ML-r²SCAN+rVV10 gives a tetragonal Mo3B2(100)/TaN(10-10) (P-62m) stack a minimum interfacial distance of 1.97 Å.

ML-r²SCAN+rVV10 predicts that a cubic FeCo(110)/fcc Cu(110) stack, fit 4 has a minimum interfacial distance of 2.36 Å.

ML-r²SCAN+rVV10 predicts that a rhombohedral Ni3Se2(10-11)/monoclinic InNbO4(010) stack has a minimum interfacial distance of 2.02 Å.

ML-r²SCAN+rVV10 gives Fm-3m BaF2(111) on Ibam Ba2ZnSb2(010) a minimum interfacial distance of 2.64 Å.

ML-r²SCAN+rVV10 predicts that a tetragonal AgLaOS(001)/ReO3-type ScF3(100) stack has a minimum interfacial distance of 2.34 Å.

ML-r²SCAN+rVV10 predicts that a tetragonal AlGaAs2(112) [zincblende (110)]/tetragonal BaSrTi2O6(110) [perovskite (100)] stack has a minimum interfacial distance of 1.82 Å.

ML-r²SCAN+rVV10 gives Pm-3m BaSnO3(100) on C2/c Ba2ZnO3(001), fit 2 a minimum interfacial distance of 1.94 Å.

ML-r²SCAN+rVV10 predicts that a cubic ScPdSb(100)/cubic InP(100) stack, fit 2 has a minimum interfacial distance of 2.41 Å.

ML-r²SCAN+rVV10 predicts that a hexagonal BN(0001)/hexagonal GaN(11-20) stack has a minimum interfacial distance of 2.63 Å.

ML-r²SCAN+rVV10 gives a cubic TiN(100)/trigonal Zr5Te6(10-11) stack a minimum interfacial distance of 2.20 Å.

ML-r²SCAN+rVV10 gives a tetragonal AlInAs2(100) [zincblende (110)]/cubic PtP2(100) stack a minimum interfacial distance of 2.31 Å.

ML-r²SCAN+rVV10 gives a cubic NbN(100)/cubic InP(100) stack a minimum interfacial distance of 2.45 Å.